Calculated results with some random noise added

approximate HSE predicts that Ge substituting for Ga adjacent to a N interstitial (Ge_Ga–Nᵢ) in wurtzite gallium nitride has an E_b (isolated defects minus complex) for neutral pair from neutral constituents of 1.44 eV.
approximate HSE gives F substituting for O adjacent to Si substituting for Hf (F_O–Si_Hf) in ferroelectric orthorhombic hafnia (remark: some electrons of F_O–Si_Hf(-2) may be the host's own) an E_b (isolated defects minus complex) for F_O⁰ + Si_Hf²⁻ -> (F_O-Si_Hf)²⁻ of 1.08 eV.
approximate HSE gives O substituting for N adjacent to a Si-on-N antisite defect (O_N–Si_N) in β-silicon nitride (P6₃/m, #176) (remark: some electrons of O_N–Si_N(-4) may be the host's own; O_N–Si_N(-4) may not be converged; the host may rearrange around O_N(-3); some electrons of O_N(-3) may be the host's own) an E_b (isolated defects minus complex) for O_N³⁻ + Si_N⁻ -> (O_N-Si_N)⁴⁻ of 0.21 eV.
approximate HSE predicts that Al on Hf's site next to Si on Hf's site in HfZrO4 (Pc) (an ordered alloy) (remark: some electrons of Al_Hf–Si_Hf(-3) may be the host's own; some electrons of Si_Hf(-2) may be the host's own) has an E_b (isolated defects minus complex) for Al_Hf⁻ + Si_Hf²⁻ -> (Al_Hf-Si_Hf)³⁻ of 1.06 eV.
approximate HSE gives S substituting for O adjacent to Li at an interstitial site (S_O–Liᵢ) in beta-gallium(III) oxide an E_b (isolated defects minus complex) for S_O⁰ + Liᵢ⁺ -> (S_O-Liᵢ)⁺ of 0.13 eV.
approximate HSE predicts that Cl substituting for C adjacent to Ga substituting for Si (Cl_C–Ga_Si) in 4H-silicon carbide (P6₃mc, #186) has an E_b (isolated defects minus complex) for Cl_C²⁺ + Ga_Si⁻ -> (Cl_C-Ga_Si)⁺ of 1.95 eV.
approximate HSE predicts that Bi on a lattice site adjacent to C at an interstitial site (Bi_Si–Cᵢ) in c-silicon (remark: the host may rearrange around Bi_Si–C_i(0)) has an E_b (isolated defects minus complex) for neutral pair from neutral constituents of 0.93 eV.